ML-r²SCAN+U+rVV10 predicts that MgBr2 (P-3m1) (at 300 K) has a frequency ω at which the normalized cumulative κ_L reaches 50% of 56.2 1/cm.
ML-r²SCAN+rVV10 predicts that AsMg2P7Sn2Sr6 (No. 5) (at 300 K) has a frequency ω at which the normalized cumulative κ_L reaches 50% of 37.1 1/cm.